Estimates for ideal, clean interfaces

| crystal | method | remark | result |
|---|---|---|---|
| I4/m Hf5Te4(110) on Im-3m Fe(110) | ML-r²SCAN+rVV10 | - | work of separation per unit area 2.2 J/m2 |
| interface between Y(0001) and rutile-structured IrO$_2$(110) | ML-r²SCAN+rVV10 | this method has passed no lab check, and failed one on pairs that react | interface separation energy 5.9 J/m2 |
| trigonal SrGeTeO$_6$(11$\bar{2}$2)/rhombohedral GeSb$_2$Te$_4$(0001) stack | ML-r²SCAN+rVV10 | - | work of separation per unit area 0.3 J/m2 |
| tetragonal Ba$_2$Nb$_5$O$_9$(001)/tetragonal Ca$_4$Sb$_2$O(001) stack | ML-r²SCAN+rVV10 | this method failed a lab check: work of separation | work of separation per unit area 0.9 J/m2 |
| interface between Au(111) and B-type pentoxide-structured Nb$_2$O$_5$(110) | ML-r²SCAN+rVV10 | this method failed a lab check: a work of adhesion's change between two substrates | interface separation energy 0.7 J/m2 |
| orthorhombic NiSi(001)/AlB2-type ThNi$_2$(0001) stack | ML-r²SCAN+rVV10 | - | work of separation per unit area 4.3 J/m2 |
| Fm-3m Pt(111) on Fm-3m PtSn2(111) | ML-r²SCAN+rVV10 | - | work of separation per unit area 2.6 J/m2 |
| hexagonal Hf$_3$Al$_3$C$_5$(0001)/cubic ScSe(100) stack | ML-r²SCAN+rVV10 | - | work of separation per unit area 1.4 J/m2 |
| pyrite-type PdSb$_2$(100)/cubic LaSb(100) stack | ML-r²SCAN+rVV10 | - | work of separation per unit area 1.2 J/m2 |
| tetragonal Ti$_2$N(111)/rhombohedral InSe(0001) stack | ML-r²SCAN+rVV10 | this method failed a lab check: work of separation | work of separation per unit area 2.1 J/m2 |
| monoclinic CuAl(11$\bar{2}$)/hexagonal PtSn(10$\bar{1}$1) stack | ML-r²SCAN+rVV10 | - | work of separation per unit area 3.1 J/m2 |
| tetragonal Ta$_3$B$_2$(111)/D03 Fe$_3$Si(111) stack | ML-r²SCAN+rVV10 | - | work of separation per unit area 4.8 J/m2 |
| cubic LuRh$_2$(100)/rock-salt NdTe(100) stack | ML-r²SCAN+rVV10 | - | work of separation per unit area 2.2 J/m2 |
| cubic GeTe(100)/monoclinic BiS$_2$(10$\bar{1}$) stack | ML-r²SCAN+rVV10 | - | work of separation per unit area 0.7 J/m2 |
| tetragonal Ni$_3$P(100)/orthorhombic BaAg$_2$(011) stack | ML-r²SCAN+rVV10 | - | work of separation per unit area 2 J/m2 |
| Fm-3m TbAs(100) on Pm-3m RuAl(110) | ML-r²SCAN+rVV10 | - | work of separation per unit area 2.4 J/m2 |
| B20 PdGa(100)/monoclinic ZrSe$_3$(001) stack | ML-r²SCAN+rVV10 | this method failed a lab check: work of separation | work of separation per unit area 0.8 J/m2 |
| orthorhombic PdSe$_2$(001)/orthorhombic Sb$_2$Se$_3$(100) stack | ML-r²SCAN+rVV10 | - | work of separation per unit area 0.3 J/m2 |
| interface between NiAl(110) and thortveitite-structured Sc$_2$Si$_2$O$_7$(110) | ML-r²SCAN+rVV10 | this method failed a lab check: a work of adhesion's change between two substrates | interface separation energy 0.8 J/m2 |
| orthorhombic W$_2$C(010)/tetragonal Ti$_2$N(111) stack | ML-r²SCAN+rVV10 | - | work of separation per unit area 4.9 J/m2 |
| hexagonal TaB$_2$(10$\bar{1}$1)/hexagonal Zn(0001) stack | ML-r²SCAN+rVV10 | - | work of separation per unit area 1.8 J/m2 |
| interface between RuAl(110) and andalusite-structured Al$_2$SiO$_5$(001) | ML-r²SCAN+rVV10 | this method failed a lab check: a work of adhesion's change between two substrates | interface separation energy 1.2 J/m2 |
| monoclinic BiVO$_4$(010)/HfO$_2$(010) (Pbca) stack | ML-r²SCAN+rVV10 | - | work of separation per unit area 2.5 J/m2 |
| cubic C(111)/cubic CuCl(111)A stack | ML-r²SCAN+rVV10 | - | work of separation per unit area 1.1 J/m2 |